A fitted model's guesses for possibly hypothetical materials:

At the ML-r2SCAN+rVV10 with HSE06 band edges level, the NdMg₂(100) [Fd-3m]/ZnS(100) [F-43m] interface (remark: this method failed a lab check; 4f levels left out) shows an n-type Schottky barrier height of 1.25 eV.

According to ML-r2SCAN+rVV10 with HSE06 band edges, the TaSi₂(10-10) [P6₄22]/YScO₃(001) [Pnma] interface (remark: this method failed a lab check) has an n-type Schottky barrier height of 2.56 eV.

At the ML-r2SCAN+rVV10 with HSE06 band edges level, the Ag₂F(10-10) [P-3m1]/ZrCoBi(110) [F-43m] interface (remark: this method failed a lab check) shows an n-type Schottky barrier height of 0.91 eV.

At the ML-r2SCAN+rVV10 with HSE06 band edges level, the Cr(100) [Im-3m]/Ba₃V₂O₈(01-15) [R-3m] interface (remark: this method failed a lab check) shows an n-type Schottky barrier height of 0.78 eV.

At the ML-r2SCAN+rVV10 with HSE06 band edges level, the CoSi₂(111) [Fm-3m]/GaS(0001) [P6₃/mmc] interface (remark: this method failed a lab check) shows an n-type Schottky barrier height of 1.24 eV.

At the ML-r2SCAN+rVV10 with HSE06 band edges level, the NiB(010) [Cmcm]/Ba₂ZnN₂(001) [I4/mmm] interface (remark: this method failed a lab check) shows an n-type Schottky barrier height of 0.90 eV.

According to ML-r2SCAN+rVV10 with HSE06 band edges, Fm-3m CoSi2(111) on P63/mmc MgMoN2(0001) (remark: this method failed a lab check) has an n-type Schottky barrier height of 1.55 eV.

At the ML-r2SCAN+rVV10 with HSE06 band edges level, the NbAu₂(10-10) [P6/mmm]/LaSeF(10-12) [P6₃/mmc] interface, coincidence cell 2 (remark: this method failed a lab check) shows an n-type Schottky barrier height of 0.04 eV.

At the ML-r2SCAN+rVV10 with HSE06 band edges level, the TiO(20-1) [C2/m]/InS(100) [Pnnm] interface (remark: this method failed a lab check) shows an n-type Schottky barrier height of 0.16 eV.

According to ML-r2SCAN+rVV10 with HSE06 band edges, the NdTe(100) [Fm-3m]/Mg₂V₂O₇(001) [P-1] interface (remark: this method failed a lab check; 4f levels left out) has an n-type Schottky barrier height of 0.40 eV.

At the ML-r2SCAN+rVV10 with HSE06 band edges level, Pm-3m ScPt3(110) on Fm-3m TbN(100) (remark: this method failed a lab check; 4f levels left out) shows an n-type Schottky barrier height of -0.07 eV.

According to ML-r2SCAN+rVV10 with HSE06 band edges, the Sc₂C(01-11) [P-3m1]/YF₃(010) [Pnma] interface (remark: this method failed a lab check) has an n-type Schottky barrier height of 2.46 eV.

At the ML-r2SCAN+rVV10 with HSE06 band edges level, P63mc MoN(10-10) on P-43m Cu3VS4(100) (remark: this method failed a lab check) shows an n-type Schottky barrier height of 0.72 eV.

According to ML-r2SCAN+rVV10 with HSE06 band edges, I4/mmm TiAl3(001) on Pna21 ZnGeN2(010) (remark: this method failed a lab check) has an n-type Schottky barrier height of 0.84 eV.

According to ML-r2SCAN+rVV10 with HSE06 band edges, Fm-3m Co2FeAl(100) on Fm-3m KBr(100) (remark: this method failed a lab check) has an n-type Schottky barrier height of 1.33 eV.

At the ML-r2SCAN+rVV10 with HSE06 band edges level, the SrTl(110) [Pm-3m]/ZnWO₄(010) [P2/c] interface (remark: this method failed a lab check) shows an n-type Schottky barrier height of 0.30 eV.

According to ML-r2SCAN+rVV10 with HSE06 band edges, the FePt(100) [P4/mmm]/AlP(110) [F-43m] interface (remark: this method failed a lab check) has an n-type Schottky barrier height of 0.81 eV.

According to ML-r2SCAN+rVV10 with HSE06 band edges, the YB₂(10-10) [P6/mmm]/BaGeF₆(11-20) [R-3m] interface (remark: this method failed a lab check) has an n-type Schottky barrier height of 1.21 eV.

According to ML-r2SCAN+rVV10 with HSE06 band edges, Pnnm PtGe2(101) on P-4m2 Ga2AsP(112) [zincblende (110)] (remark: this method failed a lab check) has an n-type Schottky barrier height of 1.23 eV.

At the ML-r2SCAN+rVV10 with HSE06 band edges level, Fm-3m Au(110) on P63mc InN(10-10) (remark: this method failed a lab check) shows an n-type Schottky barrier height of -0.46 eV.

According to ML-r2SCAN+rVV10 with HSE06 band edges, the CuAl₂(110) [I4/mcm]/Cs₂TeCl₆(111) [Fm-3m] interface (remark: this method failed a lab check) has an n-type Schottky barrier height of 0.83 eV.

At the ML-r2SCAN+rVV10 with HSE06 band edges level, the Mo₃B₂(201) [P4/mbm]/Rb₂SnCl₆(100) [Fm-3m] interface (remark: this method failed a lab check) shows an n-type Schottky barrier height of 0.50 eV.

According to ML-r2SCAN+rVV10 with HSE06 band edges, the Hf₃Si₂(110) [P4/mbm]/ZnGa₂O₄(111) [Fd-3m] interface (remark: this method failed a lab check) has an n-type Schottky barrier height of -0.12 eV.

According to ML-r2SCAN+rVV10 with HSE06 band edges, the Ag₃Sn(100) [Pmmn]/BeO(10-10) [P6₃mc] interface (remark: this method failed a lab check) has an n-type Schottky barrier height of 5.16 eV.